Q: What does ML-r2SCAN meta-GGA give for TaMoN (space group #156)?
A: The optical reflectivity R at 550 nm is 51.9 %.